tetragonal Cd5Al2Te8 in #119, migration of the Cd interstitial, ion charge: 1, path: the easiest by ML-HSE06 on a learned potential's paths => migration barrier 0.5 eV
monoclinic Ba2CoSbO6 in #12, O diffusion via vacancies, ion charge: -2, path: the easiest by ML-HSE06 on a learned potential's paths => migration barrier 0.8 eV
hexagonal ScHf3Be4Ge4 in #187, migration of the Ge interstitial, path: the easiest by ML-r2SCAN on a learned potential's paths => migration barrier 0.7 eV
wurtzite-stannite Cu2MgSiSe4, migration of the Cu interstitial, ion charge: 1, path: the easiest by ML-HSE06 on a learned potential's paths => migration barrier 0.2 eV
tetragonal zinc silicon arsenide (ZnSiAs2) in #122, migration of the Zn interstitial, ion charge: 2, path: the easiest by ML-r2SCAN on a learned potential's paths => migration barrier 0.3 eV
tetragonal Y2CuO4 in #139, O diffusion via vacancies, ion charge: -2, path: the easiest by ML-HSE06 on a learned potential's paths => migration barrier 0.7 eV
CeHf2N4 in Cmcm, N migration by the interstitial mechanism, path: the easiest by ML-r2SCAN on a learned potential's paths => migration barrier 1.0 eV
tetragonal Ba2Rh2MgO2Se2 in #139, Rh diffusion via vacancies, ion charge: 1, path: the easiest by ML-HSE06 on a learned potential's paths => migration barrier 1.3 eV
orthorhombic Ag2MgSiSe4 in #31, migration of the Ag interstitial, ion charge: 1, path: the easiest by ML-HSE06 on a learned potential's paths => migration barrier 0.2 eV
monoclinic CsKSnSeS2 in #12, migration of the Cs interstitial, ion charge: 2, path: the easiest by ML-r2SCAN on a learned potential's paths => migration barrier 0.2 eV
WGa2 in P6422, Ga migration by the vacancy mechanism, path: the easiest by ML-r2SCAN on a learned potential's paths => migration barrier 0.6 eV
monoclinic Pb2Zr3O8 in #12, O diffusion via vacancies, ion charge: -2, path: the easiest by ML-HSE06 on a learned potential's paths => migration barrier 0.8 eV